Surrogate-model predictions

## SiC (space group P63mc), Ru_int in the +1 charge state, 4H
estimated HSE06 results
migration barrier: 2.4 eV

## HfSiO4 (space group I41/amd), migration of interstitial cobalt, zircon-type, charge +2
ML-estimated HSE06 results
energy barrier for diffusion (excluding formation): 0.55 eV

## InP, mobile interstitial Ni carrying total charge 0, zinc-blende
ML-r2SCAN results
migration energy: 0.74 eV

## GaN, +5 state of As in interstitial configuration, wurtzite
ML-estimated r2SCAN results
migration barrier: 1.99 eV

## AlAs (space group F-43m), Mo on interstitial sites in the +4 charge state, zinc-blende
estimated HSE06 results
migration barrier: 1.91 eV

## HfO2 (space group Pca21), Mn_i in the +2 charge state, polar orthorhombic
ML-estimated HSE06 results
energy barrier for diffusion (excluding formation): 2.82 eV

## YOF (space group R-3m), Fe_Y + V_Y complex in the -4 charge state, rhombohedral
ML-predicted r2SCAN results
energy barrier for diffusion (excluding formation): 2.73 eV

## anatase TiO2, Se_int in charge state +2
estimated r2SCAN results
migration barrier: 1.18 eV